Properties predicted by machine learning (not first-principles results).

## Pt4La4Ca in I4/m
ML-r²SCAN results
ε2^inter(1.5 eV): 21.8